compound  space group  functional  energy of adsorption of HCOO from the Heyd–Scuseria–Ernzerhof (HSE06) functional [eV]
K2PdSb2(112)  No. 63  an ML model of the study of adsorption in HSE06 (starting from r²SCAN's structures)  -1.6